Learned estimates of DFT results for materials that may not exist

Formula, Symmetry, Theory, DOS(E_F) [per eV per atom]
RhZn2, P6222, ML-DFT-r2SCAN, 0.354
BaW5Si3, I4/mmm, ML-DFT-r2SCAN, 0.484
HfZrPd2Cu2Al2, P-4m2, ML-DFT-r2SCAN, 0.361
Lu7Mo2S2, Imm2, ML-DFT-r2SCAN, 0.427
HfTa2CN2, R-3m, ML-DFT-r2SCAN, 0.295
Hf4Fe3Mo3PtW, Amm2, ML-DFT-r2SCAN, 0.65
Ge3Tl3P2, R-3m, ML-r2SCAN+rVV10, 0.252
La2SGe2, C2/m, ML-DFT-r2SCAN, 0.286